Crystal & Symmetry & System & Method & Remark & Result \\
\hline
ZnAlON & P4$_{1}$ & - & ML-r2SCAN meta-GGA & - & optical dielectric constant calculated with r2SCAN 4.06 \\
Cs$_{2}$NaInSb$_{2}$ & P4$_{2}$nm & (110)-oriented surface, from the bulk band edges & ML-r²SCAN+rVV10 & - & ionization potential 2.61 eV \\
La3Ti3BiCN3 & Pmmm & - & ML-r²SCAN+rVV10 & - & unscreened plasma frequency 2.84 eV \\
cubic NaBr(100)/cubic Bi$_{2}$Sn$_{2}$O$_{7}$(110) & - & - & ML-r²SCAN+rVV10 with HSE06 band edges & - & valence band lineup (NaBr measured from Bi$_{2}$Sn$_{2}$O$_{7}$) 0.17 eV \\
film of tetragonal Mn$_{2}$Au(001) on hexagonal Hf$_{5}$Si$_{3}$(10$\bar{1}$0) & - & - & ML-r²SCAN+rVV10 & this method failed a lab check & separation work 3.78 J/m^2 \\
hexagonal BaTiSi$_{3}$O$_{9}$(0001)/rhombohedral B$_{6}$O(10$\bar{1}$1) & - & - & ML-r²SCAN+rVV10 with HSE06 band edges & - & valence band lineup (BaTiSi$_{3}$O$_{9}$ measured from B$_{6}$O) -2.38 eV \\
YAg–GaAs(001) interface & - & - & ML-r2SCAN meta-GGA & - & interfacial energy -1.43 J/m^2 \\
glassy GeTeS (atomic ratio Ge:Te:S = 34:27:39) & - & - & ML-r²SCAN with HSE06's shift & a learned potential made the glass; this method failed a lab check & predicted optical gap E$_{opt}$ from Tauc extrapolation 0.97 eV \\
amorphous Ga79N21 at 2.543 g/cm³ & - & - & ML-r²SCAN+rVV10 & a learned potential made the glass & Young's modulus 123 GPa \\
SrBi$_{2}$Np$_{2}$O$_{9}$ & Cmc2$_{1}$ & (110)-oriented surface & ML-r2SCAN meta-GGA & - & surface formation energy 0.71 J/m^2 \\
TlCuPaSe$_{3}$ & P2$_{1}$2$_{1}$2 & - & ML-HSE06 hybrid DFT & - & predicted band gap E$_{g}$ 1.91 eV \\
LiAcSbH & P4/nmm & - & ML-r2SCAN meta-GGA & - & average electron effective mass 0.30 mₑ \\
TiN(001) on BaO(110) (rock salt structure) & - & - & ML-r²SCAN+rVV10 with HSE06 band edges & - & Schottky barrier height for electrons -0.05 eV \\
CsMnTe$_{2}$ & I$\bar{4}$m2 & - & ML-r2SCAN meta-GGA & - & predicted band gap E$_{g}$ 0.00 eV \\
K2YPuO6 & Fm-3m & - & ML-HSE06 hybrid DFT & - & predicted band gap E$_{g}$ 3.22 eV \\
TlCa(SeO$_{4}$)(OH) & P2$_{1}$/m & - & ML-r²SCAN+rVV10 & without LO-TO splitting & maximum zone-center phonon frequency (no LO-TO splitting) 3775 1/cm \\
C$_{12}$H$_{14}$N$_{2}$OS & P$\bar{1}$ & - & ML-r²SCAN+rVV10, averaged at 300 K & - & ⟨m$_{h}$*⟩ 8.7 mₑ \\
Ca2ZrRu6O11 & P-1 & - & ML-r²SCAN+U & - & hole effective mass m$_{h}$* 4.1 mₑ \\
In$_{0.875}$Ga$_{0.125}$As$_{0.625}$P$_{0.375}$/In$_{x}$Al$_{1-x}$As (x = 0.4375) heterojunction, (001) orientation, at the in-plane lattice constant of GaAs & - & - & ML-HSE06 + spin-orbit coupling & this method failed a lab check & conduction band lineup (In$_{0.4375}$Al$_{0.5625}$As measured from In$_{0.875}$Ga$_{0.125}$As$_{0.625}$P$_{0.375}$) 0.63 eV \\
film of orthorhombic Nb$_{2}$B$_{3}$(010) on orthorhombic Nb$_{5}$B$_{6}$(010), coincidence cell 2 & - & - & ML-r²SCAN+rVV10 & this method failed a lab check & separation work 6.51 J/m^2 \\
Ac$_{3}$SnS$_{2}$ & Pmma & (111)-oriented surface & ML-RPBE & - & RPBE adsorption energy of CO -0.82 eV \\
Ga$_{3}$InSb$_{4}$ & P$\bar{4}$3m & Sb self-interstitial ($\mathrm{Sb_{i}}$), in the growth that favours it most & ML-r²SCAN+rVV10 with HSE06 band edges & further charges may be stable & defect formation enthalpy with the Fermi energy at midgap 3.06 eV \\
silver bismuth disulfide & Fd$\bar{3}$m & (100)-oriented surface & ML-r²SCAN+rVV10 & - & ionization potential 4.63 eV \\
glassy Al–La–Sc–O (26.4 at.% Al, 8.8 at.% La, 4.8 at.% Sc and 60 at.% O) & - & - & an ML model of a learned potential & - & density 3.99 g/cm3 \\